Machine-learning estimates, not calculations

With ML-estimated r2SCAN+rVV10, we obtain for a Rb2Se(111)/Bi2Se3(0001) junction a work of separation of 0.21 J/m².
Calculations on a Ti3AlC2(0001)/LaCuO3(11-20) junction with ML-estimated r2SCAN+rVV10 yield a work of separation of 7 J/m².
With ML-estimated r2SCAN+rVV10, we obtain for a Ru(10-10)/CoB(001) junction a work of separation of 5.04 J/m².
With ML-estimated r2SCAN+rVV10, we obtain for P42/mnm RuO2(100) on C2/m BaBiO3(010) (remark: this method failed a lab check: work of separation) a work of separation of 1.7 J/m².
With ML-estimated r2SCAN+rVV10, we obtain for a ScB12(111)/Ta5N6(0001) junction a work of separation of 4.14 J/m².
With ML-estimated r2SCAN+rVV10, we obtain for P63/mmc WS2(0001) on Pmc21 AlInN2(010) [wurtzite (10-10)] a work of separation of 0.64 J/m².
Calculations on P6/mmm YB2(10-11) on Fm-3m K2S(111) with ML-estimated r2SCAN+rVV10 (remark: this method failed a lab check: work of separation) yield a work of separation of 0.48 J/m².
With ML-estimated r2SCAN+rVV10, we obtain for a B13C2(01-12)/MgSiAs2(100) junction (remark: this method failed a lab check: work of separation) a work of separation of 2.89 J/m².
With ML-estimated r2SCAN+rVV10, we obtain for a RuB2(100)/TbMg(111) junction a work of separation of 3.29 J/m².
Calculations on a tetragonal ZrO2(101)/hexagonal ZnS(10-10) junction with ML-estimated r2SCAN+rVV10 yield a work of separation of 0.94 J/m².
With ML-estimated r2SCAN+rVV10, we obtain for P63/mmc Nb2GaC(0001) on R-3m AgScO2(0001) (remark: this method failed a lab check: work of separation) a work of separation of 2.35 J/m².
Calculations on a ThN(111)/TiSb2(110) junction with ML-estimated r2SCAN+rVV10 yield a work of separation of 2.41 J/m².
Calculations on a Lu(0001)/BaPd(111) junction with ML-estimated r2SCAN+rVV10 yield a work of separation of 2.07 J/m².
Calculations on Pnma NiSi(001) on P6/mmm ScB2(10-11) with ML-estimated r2SCAN+rVV10 yield a work of separation of 2.96 J/m².
Calculations on a LaPt2(100)/GaAs(100) junction with ML-estimated r2SCAN+rVV10 (remark: this method failed a lab check: work of separation) yield a work of separation of 2.66 J/m².
With ML-estimated r2SCAN+rVV10, we obtain for a Ca(110)/NaCl(110) junction (remark: this method failed a lab check: work of separation) a work of separation of 0.75 J/m².
With ML-estimated r2SCAN+rVV10, we obtain for C2/m Ta2Te3(20-1) on R-3c Ti2O3(0001) a work of separation of 1.12 J/m².
With ML-estimated r2SCAN+rVV10, we obtain for a MoP(0001)/YScO3(110) junction (remark: this method failed a lab check: work of separation) a work of separation of 1.84 J/m².
With ML-estimated r2SCAN+rVV10, we obtain for a fcc Co(110)/BaPdS2(110) junction (remark: this method failed a lab check: work of separation) a work of separation of 1.61 J/m².
With ML-estimated r2SCAN+rVV10, we obtain for a CuMnAs(100)/KCl(110) junction (remark: this method failed a lab check: work of separation) a work of separation of 0.51 J/m².
With ML-estimated r2SCAN+rVV10, we obtain for P63/mmc Ti(10-10) on I4/mmm ZrAl3(001) a work of separation of 3.98 J/m².
Calculations on P4/mmm NbIr(101) on I4/mcm Fe2B(101) with ML-estimated r2SCAN+rVV10 yield a work of separation of 4.73 J/m².
With ML-estimated r2SCAN+rVV10, we obtain for a Ti2N(111)/MoC(10-10) junction a work of separation of 5.25 J/m².
With ML-estimated r2SCAN+rVV10, we obtain for Ni(001) on top of C(0001) (graphite type) (remark: this method failed its lab check) a work of separation of 0.63 J/m².
Calculations on a KNO3(11-20)/MgO2H2(0001) junction with ML-estimated r2SCAN+rVV10 yield a work of separation of 0.3 J/m².
With ML-estimated r2SCAN+rVV10, we obtain for a ZrSi2(021)/Co2MnGa(110) junction a work of separation of 3.42 J/m².
With ML-estimated r2SCAN+rVV10, we obtain for a hexagonal CdS(0001)A/NaYS2(0001) junction a work of separation of 0.71 J/m².
With ML-estimated r2SCAN+rVV10, we obtain for Ca(111) on top of TaN-terminated TaN(11−21) (ε-TaN type) (remark: this method has passed no lab check, and failed one on pairs that react) a work of separation of 2.22 J/m².
Calculations on W(110) on top of MgB-terminated aluminium diboride-structured MgB2(10−14) with ML-estimated r2SCAN+rVV10 (remark: this method has passed no lab check, and failed one on pairs that react) yield a work of separation of 3.38 J/m².
Calculations on a ZnGa2O4(100)/KDyS2(10-14) junction with ML-estimated r2SCAN+rVV10 yield a work of separation of 1.23 J/m².
With ML-estimated r2SCAN+rVV10, we obtain for a NbTe4(100)/BaS3(100) junction (remark: this method failed a lab check: work of separation) a work of separation of 0.35 J/m².
Calculations on a LiPd(0001)/WN(10-10) junction with ML-estimated r2SCAN+rVV10 yield a work of separation of 2.71 J/m².